Surrogate-model predictions

- Pm-3m Sr3BiN(110) on Fm-3m K2Pt(110): surrogate r²SCAN+rVV10 work of separation 0.7 J/m²
- F-43m ZnS(100) on Pca21 CoAsS(010): surrogate r²SCAN+rVV10 work of separation 0.9 J/m²
- orthorhombic BaI2(001) grown on orthorhombic CaPtO3(001): surrogate r²SCAN+rVV10 work of separation 0.8 J/m²
- tetragonal RbAlF4(100) grown on tetragonal RbN3(101): surrogate r²SCAN+rVV10 work of separation 0.6 J/m²
- tetragonal TiAl(101) grown on tetragonal BaSe3(100): surrogate r²SCAN+rVV10 (remark: this method failed a lab check: work of separation) work of separation 2.5 J/m²
- hexagonal C(0001) grown on cubic HoMg(110): surrogate r²SCAN+rVV10 work of separation 1 J/m²
- P6/mmm LaCu2(0001) on R-3 La4Ti3O12(0001): surrogate r²SCAN+rVV10 (remark: this method failed a lab check: work of separation) work of separation 1.2 J/m²
- cubic Cr(110) grown on rhombohedral B6As(10-11): surrogate r²SCAN+rVV10 (remark: this method failed a lab check: work of separation) work of separation 3.9 J/m²
- trigonal Ti2O(0001) grown on cubic TiC(100): surrogate r²SCAN+rVV10 work of separation 4.2 J/m²
- cubic YB12(110) grown on TaN(10-10) [P-6m2]: surrogate r²SCAN+rVV10 work of separation 2.8 J/m²
- tetragonal SrNb4O6(001) grown on rhombohedral CaPtF6(11-20): surrogate r²SCAN+rVV10 (remark: this method failed a lab check: work of separation) work of separation 3.3 J/m²
- monoclinic ZrTe3(10-1) grown on cubic LuPd(110): surrogate r²SCAN+rVV10 work of separation 1.9 J/m²